Estimates, from a fitted model

Each compound, then its ML-estimated formation enthalpy [eV/atom]
Ru<sub>6</sub>CoO<sub>13</sub> is -1.13
MgGa<sub>2</sub>H<sub>8</sub> is 0.00
Cs0.95K0.05H is -0.29
LuFe<sub>1.5</sub>Mn<sub>0.5</sub>Si<sub>2</sub> [I4/mmm, #139] is -0.60
AgP<sub>2</sub>Se<sub>3</sub>Cl is -0.27
PbMn<sub>2</sub> is 0.09
Sc<sub>2</sub>Ge<sub>2</sub>O<sub>7</sub> is -2.87
Br<sub>4</sub>Pb is -0.56
K<sub>2</sub>Ge<sub>2</sub>O<sub>5</sub> is -2.06
SbSe is -0.23
RbSeF<sub>5</sub> is -2.18
Tb<sub>3</sub>PO<sub>7</sub> is -3.62
TlMn<sub>3</sub>Br<sub>7</sub> is -1.15
BaCsPO4 is -2.98
PAl0.85Lu1.15 is -1.18
FeSb [Pnma, #62] is -0.08
EuBr<sub>2</sub> is -2.38
CrNF<sub>3</sub> is -2.05
Pr2Sn5 is -0.66
Sn<sub>2</sub>Mg<sub>7</sub> is -0.18
Cr<sub>2</sub>V is -0.01
Y<sub>13</sub>C<sub>20</sub> is -0.40
AsCSeF<sub>11</sub> is -1.88
Ga<sub>3</sub>ErNa<sub>3</sub>H<sub>15</sub> is -0.19